formula, space group, method, energy offset of the next same-spin conduction band [eV]
MgSr3Mo4O12, No. 65, ML-r²SCAN+U, 0.03
HgCe2Br6, No. 162, ML-r²SCAN+rVV10, 0.01
CsCe2Br6, No. 162, ML-r²SCAN+U, 0.08
C16H24Mn3N22O10, No. 2, ML-r²SCAN+rVV10, 0.08